ML estimates for known or invented materials (not calculations)

Within ML-r²SCAN, a neutral missing N atom (v_N) in hexagonal Sc3TaN4 (P6_3/mmc) (at the N-rich extreme) is found to have a defect formation enthalpy ΔH_f of 4.18 eV.

A neutral O vacancy in K6UO6 (R-3m) (O-rich) was studied in ML-r²SCAN, where its defect formation enthalpy ΔH_f equals 4.87 eV.

A neutral O vacancy in La3SnO6 (R-3) (O-rich) was studied in ML-r2SCAN+rVV10, where its defect formation enthalpy ΔH_f equals 4.73 eV.

Within ML-r²SCAN, a neutral missing N atom (v_N) in trigonal Sc2Ti3N4 (P-3m1) (at the N-rich extreme) is found to have a defect formation enthalpy ΔH_f of 4.19 eV.

Within ML-r2SCAN+rVV10, a neutral Ca vacancy in NaGe2Ca3 (C2/m) (Ca-rich) is found to have a defect formation enthalpy ΔH_f of 2.08 eV.

A neutral S vacancy in RhSbS (Pca21) (S-rich) was studied in ML-r²SCAN, where its defect formation enthalpy ΔH_f equals 3.30 eV.

Within ML-r2SCAN+rVV10, a neutral missing Cd atom (v_Cd) in rhombohedral Cd2SeS (R3m) (at the Cd-rich extreme) is found to have a defect formation enthalpy ΔH_f of 3.71 eV.

A neutral missing Ca atom (v_Ca) in orthorhombic Ba2Ca3O5 (Cmmm) (at the Ca-rich extreme) was studied in ML-r²SCAN, where its defect formation enthalpy ΔH_f equals 7.50 eV.

A neutral missing La atom (v_La) in tetragonal LaBGe (I4_1md) (at the La-rich extreme) was studied in ML-r²SCAN, where its defect formation enthalpy ΔH_f equals 4.11 eV.

Within ML-r²SCAN, a neutral O vacancy in AsIr2O6 (P-31m) (O-rich) is found to have a defect formation enthalpy ΔH_f of 2.60 eV.

A neutral Te vacancy in PoTeSe (P-3m1) (Te-rich) was studied in ML-r²SCAN, where its defect formation enthalpy ΔH_f equals 1.26 eV.

Within ML-r²SCAN, a neutral missing Mo atom (v_Mo) in trigonal Mo10Ge7 (P-31m) (at the Mo-rich extreme) is found to have a defect formation enthalpy ΔH_f of 0.22 eV.

Within ML-r²SCAN, a neutral missing H atom (Va_H) in orthorhombic Ra2VO2N2H (Pnma) (at the H-rich extreme) is found to have a defect formation enthalpy ΔH_f of 1.78 eV.

Within ML-r2SCAN+rVV10, a neutral missing Cl atom (v_Cl) in rhombohedral LiTi6NCl12 (R-3) (at the Cl-rich extreme) is found to have a defect formation enthalpy ΔH_f of 4.27 eV.

A neutral missing Y atom (v_Y) in hexagonal YPCu (P-62m) (at the Y-rich extreme) was studied in ML-r²SCAN, where its defect formation enthalpy ΔH_f equals 3.35 eV.

A neutral missing C atom (v_C) in cubic Ta3Ga2C (P4_132) (at the C-rich extreme) was studied in ML-r²SCAN, where its defect formation enthalpy ΔH_f equals 1.57 eV.